Machine-learning estimates, not calculations

1. baddeleyite-type hafnium oxide, Mo–Hf defect pair (Mo_{Hf}–Hf_{i}): ML-predicted DFT-HSE06 E_bind for (Mo_{Hf}–Hf_{i})^{6+} from Mo_{Hf}^{2+} + Hf_{i}^{4+} (isolated defects minus complex) -1.62 eV
2. alpha-quartz silica, As–Hf defect pair (As_{Si}–Hf_{Si}): ML-predicted DFT-HSE06 E_bind for (As_{Si}–Hf_{Si})^{1-} from As_{Si}^{1-} + Hf_{Si}^{0} (isolated defects minus complex) 0.81 eV
3. β-silicon nitride, diffusion of interstitial In, 3+ charge state: surrogate DFT-HSE06 migration barrier 0.2 eV
4. 4H-silicon carbide, Pt–H defect pair (Pt_{Si}–H_{i}): ML-DFT-HSE06 E_bind for (Pt_{Si}–H_{i})^{3-} from Pt_{Si}^{2-} + H_{i}^{1-} (isolated defects minus complex) 0.52 eV
5. α-alumina [R-3c], As–F defect pair (As_{O}–F_{i}): ML-predicted DFT-HSE06 (remark: shallow levels aren't counted) double acceptor level (1-/2-) above E_v 4.22 eV
6. monoclinic ZrO2 [P21/c], Sc on Zr's site next to interstitial Cu: ML-estimated DFT-HSE06 E_bind for E_F at the CBM (isolated defects minus complex) 0.09 eV